Estimated by a model fitted to DFT

When P on O's site next to Sn on Al's site in α-Al2O3 is calculated with estimated HSE06 (remark: shallow levels aren't counted), the transition level below conduction band (0/-2) is 1.68 eV. When P on O's site next to Ti on In's site in bixbyite In2O3 in Ia-3 is calculated with estimated HSE06 (remark: shallow levels aren't counted), the ε(+4/+2) measured down from the conduction band edge is 1.17 eV.